Calculated results with some random noise added

compound & symmetry & system & functional & remark & result \\
\hline
4H-SiC & - & O interstitial beside Ti on the Si site & approximate HSE06 & - & binding energy at E_F = mid-gap 1.12 eV \\
2H-MoS2 & P63/mmc & O_S substitution beside chlorine in place of one sulfur atom & approximate HSE06 & - & energy released by the reaction Cl_S(0) + O_S(0) → Cl_S–O_S(0) -0.01 eV \\
C-type Sc2O3 & - & interstitial H atom adjacent to an extra H atom between lattice sites & approximate HSE06 & - & defect-pair binding energy for H_i(-1) + H_i(-1) → H_i–H_i(-2) 0.14 eV \\
zinc-blende GaAs & - & Sn_Ga substitutional defect in the first coordination shell of a vacancy left by a missing As atom & approximate HSE06 & Sn_Ga–v_As(-1) can rearrange into a lower defect; Sn_Ga–v_As can rearrange into a lower defect; v_As can rearrange into a lower defect & binding energy (attraction positive) for Sn_Ga(+1) + v_As(-1) + e⁻ → Sn_Ga–v_As(-1) 1.53 eV \\
diamond cubic Si & Fd-3m & first-neighbour pair formed by Te occupying one Si site and substitutional N on the Si site & approximate HSE06 & - & stabilization energy of the pair in N_Si(0) + Te_Si(+1) → N_Si–Te_Si(+1) 2.57 eV \\
α-GaN & - & first-neighbour pair formed by a single Be atom replacing Ga and the N monovacancy & approximate HSE06 & - & binding energy (Fermi level at mid-gap) 1.46 eV \\
bixbyite In2O3 & - & nearest-neighbor pair of Mo in place of one In atom and C replacing an O atom & approximate HSE06 & a level of C_O–Mo_In may be missing & binding energy for all-neutral constituents 1.87 eV \\
monoclinic HfO2 & - & F at an interstitial site in the first coordination shell of the C_O substitutional defect & approximate HSE06 & C_O–F_i(+4) can rearrange into a lower defect; C_O–F_i can rearrange into a lower defect; F_i can rearrange into a lower defect & fixed-charge binding energy for C_O(+5) + F_i(-1) → C_O–F_i(+4) 2.72 eV \\
bulk 2H-WSe2 & - & Mo_W-N_Se complex & approximate HSE06 & - & binding energy (positive if they attract) (Fermi level at the conduction band's bottom) 0.09 eV \\
germanium & - & N_Ge-Si_Ge pair & approximate HSE06 & - & binding energy at E_F = the valence band's top 0.34 eV \\
β-Ga2O3 & - & S_O substitutional defect adjacent to Si at a site normally held by Ga & approximate HSE06 & - & fixed-charge binding energy (q = +3) -1.08 eV \\
SiGe, ordered as zinc blende (the real alloy is random) & - & B on Ge's site next to Sn on Ge's site & approximate HSE06 & B_Ge–Sn_Ge(-1) can rearrange into a lower defect; Sn_Ge(0) can rearrange into a lower defect & complex binding energy with E_F at the valence band's top 0.32 eV \\
monoclinic ZrO2 & - & F on O's site next to Ga on Zr's site & approximate HSE06 & - & binding energy with the Fermi level at mid-gap 0.69 eV \\
sphalerite (ZnS) & - & V_Zn-H_i pair & approximate HSE06 & - & binding energy for v_Zn(-2) + H_i(+1) → v_Zn–H_i(-1) 2.32 eV \\
zinc-blende InP & - & Be on the In sublattice adjacent to N at a site normally held by P & approximate HSE06 & - & E_B (neutral) -0.21 eV \\
hexagonal La2O3 & P-3m1 & nitrogen substituting for oxygen beside aluminum on the lanthanum site & approximate HSE06 & the host may rearrange around N_O(+2) & pair binding energy at total charge +2 1.12 eV \\